Estimated by a model fitted to DFT

We ran ML-predicted HSE06 on the F_As–Nᵢ center in B3 AlAs (remark: shallow levels aren't counted) and found that its (+/0) CTL above the VBM is 1.4 eV.
When the F_O–Na_Hf center in monoclinic HfO₂ (#14) is calculated with surrogate HSE06 (remark: shallow levels aren't counted), the (2+/+) CTL above the VBM is 0.29 eV.
We ran estimated HSE06 on the Ge_Si–Mg_Si center in sinoite (Si₂N₂O) (remark: shallow levels aren't counted) and found that its (-/2-) CTL above the VBM is 2.11 eV.
We ran surrogate HSE06 on the Sc_Ge–Geᵢ center in α-quartz GeO₂ (#152) (remark: shallow levels aren't counted) and found that its (+/-) CTL above the VBM is 4.76 eV.
When the Nb_Cd–Liᵢ center in sphalerite-type CdTe is calculated with ML-predicted HSE06 (remark: shallow levels aren't counted), the (2+/+) CTL above the VBM is 1.02 eV.
We ran estimated HSE06 on the Be_Mo–Cl_S center in 2H-MoS₂ (remark: shallow levels aren't counted) and found that its (-/2-) CTL above the VBM is 0.87 eV.
We ran ML-estimated HSE06 on substitutional As on the O site next to interstitial vanadium in α-quartz SiO₂ (remark: shallow levels aren't counted) and found that its (+/0) CTL above the VBM is 4.54 eV.
We ran estimated HSE06 on the Re_Ga–Hᵢ center in monoclinic Ga₂O₃ (remark: shallow levels aren't counted) and found that its (2+/+) CTL above the VBM is 3.06 eV.
When the Mg_C–Nᵢ center in 3C-SiC (#216) is calculated with ML-predicted HSE06 (remark: shallow levels aren't counted), the (0/-) CTL above the VBM is 1.64 eV.
We ran estimated HSE06 on Sn on Al's site next to a vacancy of Al in α-Al2O3 (R-3c) (remark: shallow levels aren't counted) and found that its (0/-) CTL above the VBM is 1.39 eV.
We ran ML-HSE06 on the C_O–Feᵢ center in rutile TiO₂ (#136) (remark: shallow levels aren't counted) and found that its (+/-) CTL above the VBM is 2.65 eV.
When the Sc_In–Sr_Ga center in CuAu-I ordered In₀.₅Ga₀.₅As (ordered alloy phase) is calculated with ML-estimated HSE06 (remark: shallow levels aren't counted), the (0/-) CTL above the VBM is 0.09 eV.
We ran surrogate HSE06 on the Ga_Si–Re_Ge center in zinc blende Si₀.₅Ge₀.₅ (#216) (ordered alloy phase) (remark: shallow levels aren't counted) and found that its (+/0) CTL above the VBM is 0.61 eV.
When the Na_Mg–Crᵢ center in B1 MgO is calculated with ML-HSE06 (remark: shallow levels aren't counted), the (+/0) CTL above the VBM is 3.58 eV.
When the Hᵢ–Mnᵢ center in zinc blende GaAs (#216) is calculated with ML-HSE06 (remark: shallow levels aren't counted), the (+/0) CTL above the VBM is 0.63 eV.
When B on In's site next to a vacancy of P in zinc-blende InP (F-43m) is calculated with ML-HSE06 (remark: shallow levels aren't counted), the (+/0) CTL above the VBM is 1.27 eV.
When substitutional Cl on the O site next to interstitial vanadium in C-type Sc₂O₃ is calculated with ML-estimated HSE06 (remark: shallow levels aren't counted), the (2+/+) CTL above the VBM is 4.26 eV.
When the Zn_Ga–Zn_O center in InGaZnO₄ (#10) (ordered alloy phase) is calculated with estimated HSE06 (remark: shallow levels aren't counted), the (+/-) CTL above the VBM is 2.69 eV.
We ran ML-estimated HSE06 on a substitutional Te atom next to interstitial vanadium in diamond cubic Si (remark: shallow levels aren't counted) and found that its (2+/+) CTL above the VBM is 0.3 eV.
We ran surrogate HSE06 on the Ag_Al–Clᵢ center in wurtzite AlN (#186) (remark: shallow levels aren't counted) and found that its (0/-) CTL above the VBM is 1.65 eV.
We ran ML-HSE06 on the Coᵢ–Hᵢ center in Cu₂O (#224) (remark: shallow levels aren't counted) and found that its (+/0) CTL above the VBM is 1.27 eV.
When the Ca_Zr–W_Zr center in baddeleyite (ZrO₂) is calculated with surrogate HSE06 (remark: shallow levels aren't counted), the (0/-) CTL above the VBM is 3.4 eV.
We ran ML-estimated HSE06 on the Ti_Si–Naᵢ center in β-Si₃N₄ (remark: shallow levels aren't counted) and found that its (-/2-) CTL above the VBM is 5.49 eV.
When In on Ga's site next to interstitial Mn in wurtzite GaN (P63mc) is calculated with ML-estimated HSE06 (remark: shallow levels aren't counted), the (+/0) CTL above the VBM is 2.31 eV.
We ran ML-estimated HSE06 on Cu on B's site next to Se on N's site in BN (F-43m) (remark: shallow levels aren't counted) and found that its (+/0) CTL above the VBM is 0.78 eV.
We ran surrogate HSE06 on the P_W–Cᵢ center in tungstenite (WS₂) (#194) (remark: shallow levels aren't counted) and found that its (+/0) CTL above the VBM is 1.14 eV.
When Sb on B's site next to interstitial H in cubic BAs (F-43m) is calculated with estimated HSE06 (remark: shallow levels aren't counted), the (+/0) CTL above the VBM is 1.71 eV.
We ran ML-predicted HSE06 on the Be_Hf–Mg_Zr center in ordered Hf₀.₅Zr₀.₅O₂ (#7) (ordered alloy phase) (remark: shallow levels aren't counted) and found that its (2-/4-) CTL above the VBM is 1.92 eV.
When As on O's site next to O on Zn's site in wurtzite ZnO (P63mc) is calculated with surrogate HSE06 (remark: shallow levels aren't counted), the (3+/2+) CTL above the VBM is 0.28 eV.
When the Ge_Y–K_Y center in cubic Y₂O₃ is calculated with ML-predicted HSE06 (remark: shallow levels aren't counted), the (2+/+) CTL above the VBM is 0.27 eV.
We ran ML-HSE06 on Te on Ge's site next to interstitial Fe in diamond-cubic Ge (Fd-3m) (remark: shallow levels aren't counted) and found that its (2+/+) CTL above the VBM is 0.64 eV.
When the Ga_Hf–Hᵢ center in hafnon (HfSiO₄) is calculated with surrogate HSE06 (remark: shallow levels aren't counted), the (0/2-) CTL above the VBM is 5.3 eV.